ML-r2SCAN meta-GGA predicts that Ga3Fe6Ni4SnGeC3 [Cmcm] has a plasma frequency of 2.0 eV.
ML-r2SCAN meta-GGA predicts that Mg₂Zn₂Al intermetallic [No. 15] has a plasma frequency of 6.2 eV.
ML-r2SCAN meta-GGA gives Sr2PdNbO6 [Fm-3m] a plasma frequency of 3.0 eV.
ML-r2SCAN meta-GGA gives Ra₄ThHg₅ intermetallic [No. 123] a plasma frequency of 3.5 eV.
ML-r2SCAN meta-GGA predicts that Y₃TaGa intermetallic [No. 63] has a plasma frequency of 2.4 eV.
ML-r2SCAN meta-GGA predicts that YMg2Au2Zn2 [R-3m] has a plasma frequency of 5.7 eV.
ML-r2SCAN+rVV10 gives Ba2Sb2GaAl [P-421c] a plasma frequency of 2.6 eV.
ML-r2SCAN meta-GGA predicts that Zr₂FeCo₃ intermetallic [No. 166] has a plasma frequency of 3.3 eV.